Values estimated by a neural network for known or invented materials (not first-principles results).

crystal; symmetry; system; theory; remark; VBM depth below vacuum [eV]
Ba2Ac2O5; Cmce; (100) surface; ML-r²SCAN; -; 3.1
lithium thiogallate (LiGaS2); #122; (110)-oriented surface; ML-r²SCAN; -; 6.6
RbHgSe; #14; (100)-oriented surface; ML-r²SCAN; -; 3.9
Pb2Sn(PO4)2; P-3; (0001) surface; ML-r²SCAN; -; 5.6
BaZnBe2F8; #12; (22-1)-oriented surface; ML-r²SCAN; -; 8.6
TiSnGe2Se6; #146; (01-15)-oriented surface; ML-r²SCAN; -; 5.4
lanthanum tantalate (LaTaO4); #61; (001)-oriented surface; ML-r²SCAN; -; 6.2
Sr2SmTlW2O12; #1; (10-1)-oriented surface; ML-r²SCAN+rVV10; 4f levels left out; 6.4
Ra2P2Se6; #14; (10-2)-oriented surface; ML-r²SCAN; -; 5.3
Ce2Si2NbN7; #113; (110)-oriented surface; ML-r²SCAN; -; 4.6
lithium indium diselenide (LiInSe2); #33; (010)-oriented surface; ML-r²SCAN; -; 6.3
CsLaCu2OI4; P2/m; (111) surface; ML-r²SCAN; -; 4.7
ScAlAs2; #122; (110)-oriented surface; ML-r²SCAN; -; 5.4
BaNd2Te4; #62; (100)-oriented surface; ML-r²SCAN; 4f levels left out; 4.7
Pr18Hf2Zr4Ir3O48; #148; (3-2-12)-oriented surface; ML-r²SCAN; 4f levels left out; 5.4
La2O2(ZrO3); Cmcm; (132) surface; ML-r²SCAN+rVV10; -; 5.4